Machine-learning estimates, not calculations

* HfSiO₄ (100) on an YF₃ (010) substrate: ML-r2SCAN+rVV10 work of interfacial separation 0.8 J/m²
* polar orthorhombic hafnia-type HfO₂ (100)–AgMg (110) interface: ML-r2SCAN+rVV10 (remark: this method failed a lab check: a work of adhesion's change between two substrates) work of separation (WoS) 1 J/m²
* NaN₃ (011̄2) on a CaCN₂ (011̄2) substrate: ML-r2SCAN+rVV10 work of interfacial separation 0.8 J/m²
* F-43m InP(100) on I4mm Pb2ZrTiO6(110) [perovskite (100)]: ML-r2SCAN+rVV10 work of interfacial separation 1.2 J/m²
* Fm-3m HoTe(100) on C2/m Y2Si2O7(110): ML-r2SCAN+rVV10 (remark: this method failed a lab check: work of separation) work of interfacial separation 0.8 J/m²
* P6/mmm NdGa2(0001) on Pm-3m NiAl(110): ML-r2SCAN+rVV10 work of interfacial separation 2.7 J/m²
* CdP₂ (010) on a TlF (100) substrate: ML-r2SCAN+rVV10 work of interfacial separation 0.3 J/m²
* KCl (110)–La (111) interface: ML-r2SCAN+rVV10 (remark: this method failed a lab check: a work of adhesion's change between two substrates) work of separation (WoS) 0.7 J/m²
* I41md TaP(101) on Pm-3m YPd3(100): ML-r2SCAN+rVV10 work of interfacial separation 3.6 J/m²
* P42/mnm IrO2(100) on Fm-3m Pt(100): ML-r2SCAN+rVV10 work of interfacial separation 2.6 J/m²
* α-W (111) on a CaCd₂P₂ (0001) substrate: ML-r2SCAN+rVV10 (remark: this method failed a lab check: work of separation) work of interfacial separation 3.3 J/m²
* PdCoO₂ (011̄5) on a BaS₃ (100) substrate: ML-r2SCAN+rVV10 (remark: this method failed a lab check: work of separation) work of interfacial separation 1.5 J/m²
* cubic LaAlO₃ (100) on a Gd₃NbO₇ (010) substrate: ML-r2SCAN+rVV10 work of interfacial separation 1.7 J/m²
* tetragonal MoO₂ (100) on a Ti₂AlC (0001) substrate: ML-r2SCAN+rVV10 work of interfacial separation 4.3 J/m²
* Hf₅Te₄ (100) on a Zr₃Ge (100) substrate: ML-r2SCAN+rVV10 work of interfacial separation 1.7 J/m²
* GdNbO₄ (221̄) on a CdF₂ (111) substrate: ML-r2SCAN+rVV10 work of interfacial separation 1.7 J/m²